ML-r²SCAN predicts that La6Y6Ge3PtSe7 in C2/m has a plasma frequency of 2.4 eV. ML-r²SCAN predicts that Al4Ga8Fe3Ge9 in Cmmm has a plasma frequency of 2.5 eV.